Output of a DFT surrogate for possibly hypothetical materials

With ML-DFT-r2SCAN, we obtain for Mg2Sc2ZnInPt2 (space group P4/mmm) a Drude plasma frequency of 5.0 eV.
Calculations on the TiS2–ML WSSe (Se side down) interface with ML-r2SCAN+rVV10 with HSE06 band edges (remark: this method failed a lab check) yield a Schottky barrier to the conduction band of 2.0 eV.
Calculations on SrSiSeO6 (space group P312, No. 149) with ML-DFT-r2SCAN yield an ion-clamped dielectric constant of 3.2.
Calculations on Mg3AlIn3Sn2 (space group Imm2, No. 44) with ML-DFT-r2SCAN yield a bulk modulus B0 of 47 GPa.
Calculations on glassy Ba52Te25As23 with ML-r2SCAN+rVV10 (remark: a learned potential made the glass) yield a formation energy per atom of -1.3 eV atom⁻¹.
With ML-r2SCAN+rVV10, we obtain for Nb4AlC3(0001) deposited on Ta2O5(110) (remark: this method failed a lab check) a work of separation (WoS) of 2.0 J/m².
Calculations on a V2B3/AlAs(110) stack with ML-r2SCAN with HSE06 band edges (remark: this method failed a lab check) yield a Schottky barrier to the conduction band of 0.7 eV.
Calculations on the PbTiO3/BaTiO3 heterojunction, strained to SrTiO3 (001) with an ML model of a dielectric-dependent hybrid + SOC (remark: this method failed a lab check) yield a valence band offset ΔEv (positive if lower in the second layer) of 0.9 eV.
With ML-DFT-r2SCAN, we obtain for Cu5Sb4Te5 (space group R-3m) a Drude plasma frequency of 3.1 eV.
Calculations on Cr2CoTe4 (space group P4/m) with ML-DFT-PBEsol yield an estimated band-gap energy of 0.0 eV.
With ML-r2SCAN+U, we obtain for Mn2Fe3Co2Sn2O13 (space group I4/mmm, No. 139) a bulk modulus B0 of 174 GPa.
Calculations on the BaZr0.5Ti0.5O3/Ba0.5Pb0.5TiO3 heterojunction, strained to SrTiO3 (001) with an ML model of a dielectric-dependent hybrid + SOC (remark: this method failed a lab check) yield a conduction band offset ΔEc (positive if lower in the first layer) of -0.6 eV.
Calculations on the LaAl0.75Lu0.25O3/PbSn0.25Ti0.75O3 heterojunction, strained to KTa0.5Nb0.5O3 (001) with an ML model of a dielectric-dependent hybrid + SOC (remark: this method failed a lab check) yield a valence band offset ΔEv (positive if lower in the second layer) of -0.7 eV.
Calculations on glassy Hf0.83Al0.17O0.84N0.72 with ML-r2SCAN+rVV10 (remark: a learned potential made the glass) yield a Young's modulus E of 167 GPa.
Calculations on a dilute Cu solute in In (space group I4/mmm) with ML-DFT-r2SCAN yield an enthalpy of solution from the pure element of 0.8 eV.
With ML-r2SCAN+rVV10, we obtain for Li4RbBr5 (space group P3m1) a formation energy per atom of -1.8 eV atom⁻¹.
With ML-DFT-r2SCAN, we obtain for a HfTi3CN3(10-17) slab (space group R3m, No. 160) a γ_surf of 1.9 J/m².
With ML-DFT-r2SCAN, we obtain for Y8Al7VO24 (space group P-1, No. 2) (at 300 K) a lattice thermal conductivity κ_pure of isotopically pure material of 7 W/mK.
Calculations on a-SiO2/a-HfO2 (oxide layer: 75% Sm + 25% Sr) with ML-DFT-r2SCAN (remark: a learned potential made the glass; this method failed a lab check; the HfO2 is largely crystalline) yield a threshold-voltage change (ΔVTH) of -0.71 V.
With ML-r2SCAN+rVV10, we obtain for Cs2Ca2BiAs (space group P4mm, No. 99) a formation energy per atom of -1.0 eV atom⁻¹.
Calculations on In2SiS5 (space group C2/m) with ML-DFT-HSE06 yield an ion-clamped dielectric constant of 5.6.
With ML-DFT-r2SCAN, we obtain for potassium scandium double tungstate (KScW2O8) (space group C2/c, No. 15) an effective hole mass of 4 m0.
With ML-DFT-PBEsol, we obtain for a Na2RhP(310) slab (space group Cmcm, No. 63) a γ_surf of 0.6 J/m².
With ML-DFT-r2SCAN, we obtain for a ZnSbF5(010) slab (space group Cc, No. 9) (from the bulk band edges) an ionization potential (IP) of 8.0 eV.